A fitted model's guesses for real and hypothetical materials

CaNbTe3(110) slab (Pnma) / ML-PBEsol / surface formation energy: 0.35 J/m^2
indium oxide chloride(001) slab (P4/nmm) / ML-r2SCAN / surface formation energy: 0.06 J/m^2
Fd-3m PrPt2(111)/Fm-3m Cu(110) interface / ML-r2SCAN+rVV10 (remark: this method failed a lab check) / ideal work of separation (W_sep): 3.09 J/m^2
K0.5Ag0.5NbO3/PbZrO3 on LaAl0.75In0.25O3(001) / an ML model of a dielectric-dependent hybrid+SOC (remark: this method failed a lab check) / valence band offset (first layer relative to the second layer): -0.46 eV
Pb2La2Te2Se2As (P-3m1), (0001) surface / ML-r2SCAN+rVV10 / ionization potential (IP): 5.96 eV
Fm-3m SrF2(111) on P2/c ScTaO4(110) / ML-r2SCAN+rVV10 (remark: this method failed a lab check) / ideal work of separation (W_sep): 0.99 J/m^2
YSnBi (Cmcm) / ML-r2SCAN+rVV10 / ΔE_f: -0.67 eV atom⁻¹
monolayer BiOCl on Sn(100) / ML-r2SCAN+rVV10 with HSE06 band edges (remark: this method failed a lab check) / n-type barrier height: -0.23 eV
Zn4Te2SeS (R3m) / ML-r2SCAN+rVV10 / m_h: 0.49 m_0
K2NiF5 (P2_12_12_1), at T = 300 K / ML-r2SCAN+U / isotopically pure lattice thermal conductivity: 1.04 W/m·K
interface of NaxAg1−xTaO3 (x = 0.5) with BaxCa1−xZrO3 (x = 0.5), pseudomorphic on BaSn0.25Ti0.75O3(001) / an ML model of a dielectric-dependent hybrid+SOC (remark: this method failed a lab check) / valence band offset (first layer relative to the second layer): 0.82 eV
C12H12V6O4 (P-1) / ML-HSE06 / predicted E_gap: 1.59 eV
Mg2O(SO4) (C2/m), (401) surface / ML-r2SCAN / ionization potential (IP): 7.00 eV
monolayer ZrS2 on Re(10-10) / ML-r2SCAN+rVV10 with HSE06 band edges (remark: this method failed a lab check) / n-type barrier height: 0.69 eV
Zn3SeS2(110) slab (Pc) / ML-r2SCAN+rVV10 / surface formation energy: 0.58 J/m^2
AgAu3In (P2_1/m) / ML-r2SCAN / ρ(300 K): 7.8 uOhm cm